- amorphous Zr72Ba20Nb8 oxide: ML-r2SCAN+rVV10 (remark: a learned potential made the glass) density 5.3 g cm⁻³
- amorphous Ti₀.₃₉Bi₀.₂₆P₀.₂₂Si₀.₁₃O₁.₉₈: ML-r2SCAN+rVV10 (remark: a learned potential made the glass) density 4.7 g cm⁻³